ML estimates for known or invented materials (not first-principles results):

With ML-DFT-r2SCAN, we obtain for CuO₆Ra₂Te (space group I4/mmm, no. 139) an effective hole mass parallel to the ab plane of 1.7 m_0.
With ML-r2SCAN+rVV10, we obtain for the potassium beryllium aluminum selenide KBe₂AlSe₄ (space group I4̄2m, no. 121) an effective hole mass parallel to the ab plane of 0.6 m_0.
Calculations on the iron iridium oxide Fe₇IrO₁₂ (space group R3, no. 146) with ML-r2SCAN+U yield an effective hole mass parallel to the ab plane of 5 m_0.
With ML-DFT-r2SCAN, we obtain for the zinc manganese telluride Zn₄MnTe₅ (space group P3m1, no. 156) an effective hole mass parallel to the ab plane of 0.7 m_0.